Estimates, from a fitted model

For each compound: ML-estimated fundamental band gap [electronvolts]; ML-estimated bulk modulus B [GPa]
BaCl₁.₈H₀.₂: 7.05 32
MnRu2O6: 0.39 240
Ir0.2Si0.8O2: 3.13 54
Gd₄GeO₄Se₄: 1.57 90
Ge₂RbS₆Sb (P2₁, No. 4): 2.52 20
Pt₃S₅Si: 1.39 80
Eu2CsCl7: 3.05 22
Ba₃LaNaS₆: 2.84 45